Surrogate-model predictions

* SiC in P63mc, Bi substituting C and migrating via a C vacancy [-2], 4H: ML-estimated r2SCAN kinetic barrier to long-range diffusion 4.23 eV